# Surrogate-model predictions for real and hypothetical materials (not simulated directly)

SrPt₃O₆ (strontium platinum oxide) (Cmmm), at a temperature of 300 K by ML-r2SCAN+U => median phonon lifetime (heat-carrying modes) 54 ps
MgInCN₃ (P6₃/m), at a temperature of 300 K by ML-r²SCAN => median phonon lifetime (heat-carrying modes) 15.2 ps